Approximate values from a learned model (not first-principles results):

Calculations on the (01-12) face of SrCo(CO3)2 (R-3) (from the bulk band edges) with ML-HSE yield an ionization potential of 7.3 eV.
Calculations on the (112) face of Cs2TeI6 (P4/mnc) (from the bulk band edges) with ML-HSE yield an ionization potential of 6.2 eV.
With ML-HSE, we obtain for the (010) face of La2CrO6 (P212121) (from the bulk band edges) an ionization potential of 7.3 eV.
With ML-r²SCAN, we obtain for the (0001) face of Sr10(AsO4)6Se (P-3) (from the bulk band edges) an ionization potential of 4.5 eV.
With ML-r²SCAN, we obtain for the (150) face of MgSiS3 (Cmcm) (from the bulk band edges) an ionization potential of 6.3 eV.
Calculations on the (010) face of SrB2O4 (Pbcn) (from the bulk band edges) with ML-HSE yield an ionization potential of 7.5 eV.
Calculations on the (332) face of CaZr(SbO4)2 (I-4m2) (from the bulk band edges) with ML-r²SCAN yield an ionization potential of 7.2 eV.
Calculations on the (0001) face of AgV(SO4)2 (R-3) (from the bulk band edges) with ML-HSE yield an ionization potential of 6.7 eV.